These calculated values have been blurred a little, so none is exact.

The approximate r2SCAN result for the free energy of segregation to grain boundaries of the W host with S solute at T = 750 K is about -2.77 eV.
The free energy of segregation to grain boundaries that approximate r2SCAN assigns to the Ni host with vanadium solute at T = 850 K is -0.26 eV.
According to approximate r2SCAN, the free energy of segregation to grain boundaries for the Rh host with F solute at T = 550 K equals about -1.13 eV.
The value we adopt for the approximate r2SCAN free energy of segregation to grain boundaries of the W host with Ru solute at T = 700 K is about -1.34 eV.
The entry for the Pt host with Si solute at T = 450 K records the approximate r2SCAN free energy of segregation to grain boundaries as -1.12 eV.
Note that the approximate r2SCAN free energy of segregation to grain boundaries for the Au host with O solute at T = 550 K is about -0.65 eV.
In the approximate r2SCAN description of Ga in Ni at 450 K, the free energy of segregation to grain boundaries is -0.10 eV.
Our approximate r2SCAN estimate of the free energy of segregation to grain boundaries for Rh in Ir at 800 K is about 0.1 eV.
